Estimates, from a fitted model

Each compound, then its ML-estimated coefficient of linear thermal expansion [10⁻⁶/K]
Ca2As: 17.2
Pr2Ti3Bi2O12: 9.2
LaCo0.8Mg0.2O3: 10.9
Ca(NaO)2: 20.6
Cr2F: 15.8
TiC0.77N0.23: 8.6
KEu(WSe4)2: 17.8
Fe2N0.65Ga0.108Mn0.162: 14.6
AlCr7Sb8: 11.2
TiAlCr2Cd2 [P63/mmc]: 12.9
TbSi9P13: 7.1
Zn2VCu5B2: 13.9
LaBi(AsO4)2 [I-4m2]: 8.0
Li0.95Nb0.05: 41.4
Fe0.59Rh1.41: 9.7
Hf2CSe0.06S0.94 [P63/mmc]: 8.0